Output of a DFT surrogate for materials that may not exist

ML-r²SCAN run on Cs2HfO6Sb2 (P-3m1), at 300 K finished: heat capacity weighted anharmonic linewidth percent of frequency = 2.7
ML-r²SCAN run on Ag2BaO4 (I41/a), at 300 K finished: heat capacity weighted anharmonic linewidth percent of frequency = 1.3
ML-r²SCAN+rVV10 run on Bi4MgS7 (P-3m1), at 300 K finished: heat capacity weighted anharmonic linewidth percent of frequency = 4.4
ML-r²SCAN run on KO7S2 (P-1), at 300 K finished: heat capacity weighted anharmonic linewidth percent of frequency = 7.9
ML-r²SCAN run on BrO10Sc3Tm2Y2 (P1), at 300 K finished: heat capacity weighted anharmonic linewidth percent of frequency = 2.5
ML-r²SCAN run on NdN2IO6 (C2/c), at 300 K finished: heat capacity weighted anharmonic linewidth percent of frequency = 4.1
ML-r²SCAN+U run on BiCu3Fe4Ni3O18Sn3 (C2/m), at 300 K finished: heat capacity weighted anharmonic linewidth percent of frequency = 2.8
ML-r²SCAN run on GeC (F-43m), at 300 K finished: heat capacity weighted anharmonic linewidth percent of frequency = 0.1
ML-r²SCAN run on Ca2Se8Ti3 (P63/m), at 300 K finished: heat capacity weighted anharmonic linewidth percent of frequency = 4.4
ML-r²SCAN+U run on CaMnO4Zn (Imma), at 300 K finished: heat capacity weighted anharmonic linewidth percent of frequency = 2.2
ML-r²SCAN+rVV10 run on In2MgS2Se2 (R-3m), at 300 K finished: heat capacity weighted anharmonic linewidth percent of frequency = 1.4
ML-r²SCAN+rVV10 run on CuEr2RbS4 (Cmcm), at 300 K finished: heat capacity weighted anharmonic linewidth percent of frequency = 1.9
ML-r²SCAN+rVV10 run on CN (P-6m2), at 300 K finished: heat capacity weighted anharmonic linewidth percent of frequency = 0.5
ML-r²SCAN run on CuFO3P (P-1), at 300 K finished: heat capacity weighted anharmonic linewidth percent of frequency = 2.7
ML-r²SCAN+rVV10 run on AlFSe (C2/m), at 300 K finished: heat capacity weighted anharmonic linewidth percent of frequency = 2.5
ML-r²SCAN run on Ag2GaBS4 (I-4), at 300 K finished: heat capacity weighted anharmonic linewidth percent of frequency = 4.1